1. palladium(IV) fluoride in Fdd2, no. 43, point defect H_i: ML-HSE06 (remark: further charges may be stable) (+1/0) thermodynamic transition level above the valence band edge 1.18 eV
2. yttrium oxide fluoride in P4/nmm, no. 129, point defect Zr_Y: ML-HSE06 (remark: further charges may be stable) (+1/0) thermodynamic transition level above the valence band edge 5.21 eV
3. Li3AlBi2Mo6O24 in P-3m1, no. 164, point defect Li_O: ML-r²SCAN with HSE06 band edges (remark: further charges may be stable) (+1/0) thermodynamic transition level above the valence band edge 3.28 eV
4. Mg6TiO8 in Fm-3m, no. 225, point defect Tm_Mg: ML-r²SCAN with HSE06 band edges (remark: further charges may be stable; 4f levels left out) (+1/0) thermodynamic transition level above the valence band edge 4.68 eV
5. MgSnAs2 in I-42d, Al on Sn's site: ML-DD-RSH-CAM (remark: further charges may be stable) (+1/0) thermodynamic transition level above the valence band edge 0.02 eV
6. Hf3Mg4ZrO12 in R-3m, no. 166, point defect Li_Mg: ML-DD-RSH-CAM (remark: further charges may be stable) (+1/0) thermodynamic transition level above the valence band edge 1.25 eV
7. molybdenum sulfoselenide in R3m, no. 160, point defect F_Se: ML-r²SCAN+rVV10 with HSE06 band edges (remark: further charges may be stable) (+1/0) thermodynamic transition level above the valence band edge 0.60 eV
8. lithium niobite in R3m, no. 160, point defect F_O: ML-HSE06 (remark: further charges may be stable) (+1/0) thermodynamic transition level above the valence band edge 1.32 eV
9. In2SnO5 in Cmcm, no. 63, point defect Zn_i: ML-r²SCAN with HSE06 band edges (remark: further charges may be stable) (+1/0) thermodynamic transition level above the valence band edge 2.88 eV
10. Al2CS in P-4m2, no. 115, point defect Si_Al: ML-r²SCAN with HSE06 band edges (remark: further charges may be stable) (+1/0) thermodynamic transition level above the valence band edge 1.11 eV
11. Li2UF8 in I4/mmm, no. 139, point defect V_F: ML-r²SCAN with HSE06 band edges (remark: further charges may be stable) (+1/0) thermodynamic transition level above the valence band edge 3.02 eV
12. Al4As3N in P-43m, no. 215, point defect V_N: ML-HSE06 (remark: further charges may be stable) (+1/0) thermodynamic transition level above the valence band edge 0.88 eV
13. Li2TaN2F in Pmmn, no. 59, point defect V_N: ML-HSE06 (remark: further charges may be stable) (+1/0) thermodynamic transition level above the valence band edge 2.61 eV
14. RhAs2 in P21/c, V on As's site: ML-HSE06 (remark: further charges may be stable) (+1/0) thermodynamic transition level above the valence band edge 0.01 eV
15. Ba2Al2O5 in Pa-3, O vacancy: ML-r²SCAN with HSE06 band edges (remark: further charges may be stable) (+1/0) thermodynamic transition level above the valence band edge 3.58 eV
16. Ba2BiInSe5 in Cmc21, Ge on In's site: ML-DD-RSH-CAM (remark: further charges may be stable) (+1/0) thermodynamic transition level above the valence band edge 1.48 eV
17. MgZn4O5 in P3m1, C on O's site: ML-r²SCAN with HSE06 band edges (remark: further charges may be stable) (+1/0) thermodynamic transition level above the valence band edge 1.30 eV
18. Nb2Pd3Se8 in Pbam, no. 55, point defect V_Se: ML-HSE06 (remark: further charges may be stable) (+1/0) thermodynamic transition level above the valence band edge 0.33 eV
19. HgCd2Se3 in Cc, no. 9, point defect Pm_Hg: ML-HSE06 (remark: further charges may be stable; 4f levels left out) (+1/0) thermodynamic transition level above the valence band edge 0.93 eV
20. caesium antimonide in P6_3/mmc, no. 194, point defect Cs_i: ML-r²SCAN+rVV10 with HSE06 band edges (remark: further charges may be stable) (+1/0) thermodynamic transition level above the valence band edge 0.67 eV
21. tin monocarbide in F-43m, no. 216, point defect As_C: ML-DD-RSH-CAM (remark: further charges may be stable) (+1/0) thermodynamic transition level above the valence band edge 1.15 eV
22. bismuth indate in P2_1, no. 4, point defect Bi_i: ML-r²SCAN with HSE06 band edges (remark: further charges may be stable) (+1/0) thermodynamic transition level above the valence band edge 2.76 eV
23. SrSc2S4 in Pnma, P on S's site: ML-r²SCAN with HSE06 band edges (remark: further charges may be stable) (+1/0) thermodynamic transition level above the valence band edge 0.63 eV
24. Ca7Zr(ScO3)6 in R-3, no. 148, point defect V_Sc: ML-HSE06 (remark: further charges may be stable) (+1/0) thermodynamic transition level above the valence band edge 1.06 eV
25. MgTiO3 in R-3, Al on Mg's site: ML-HSE06 (remark: further charges may be stable) (+1/0) thermodynamic transition level above the valence band edge 4.38 eV
26. Cu2CdSiTe2S2 in Fmm2, no. 42, point defect Ni_Cu: ML-HSE06 (remark: further charges may be stable) (+1/0) thermodynamic transition level above the valence band edge 0.36 eV
27. Ca2LaNbO6 in R3, Zr on La's site: ML-r²SCAN with HSE06 band edges (remark: further charges may be stable) (+1/0) thermodynamic transition level above the valence band edge 4.35 eV
28. Na2Ga2SiS6 in Fdd2, no. 43, point defect Sb_Si: ML-HSE06 (remark: further charges may be stable) (+1/0) thermodynamic transition level above the valence band edge 2.05 eV
29. dipotassium tetrathionate in Cc, no. 9, point defect H_i: ML-r²SCAN with HSE06 band edges (remark: further charges may be stable) (+1/0) thermodynamic transition level above the valence band edge 2.39 eV
30. SiSbAs in P-31c, no. 163, point defect Si_i: ML-DD-RSH-CAM (remark: further charges may be stable) (+1/0) thermodynamic transition level above the valence band edge 0.38 eV